* Sr3Pd4Ge4 (strontium palladium germanide) (Immm, orthorhombic): ML-r²SCAN E-modulus 83 GPa
* Ga2O2Se2Zn (P-42m, tetragonal): ML-r2SCAN+rVV10 E-modulus 97 GPa
* Zn3CoPd6Pt5 (Pmm2): ML-r²SCAN E-modulus 173 GPa
* AsCoNTh (P4/nmm, tetragonal): ML-r²SCAN E-modulus 169 GPa
* Hg2ZrGaO6 (mercury zirconium gallium oxide) (Fm-3m, cubic): ML-r2SCAN+rVV10 E-modulus 152 GPa
* As3La6Se2Te (C2/m, monoclinic): ML-r2SCAN+rVV10 E-modulus 101 GPa
* AsIn2O8Pa (Pmc21, orthorhombic): ML-r²SCAN E-modulus 124 GPa
* Cr2Mo3O12 (R-3, rhombohedral): ML-r2SCAN+U E-modulus 66 GPa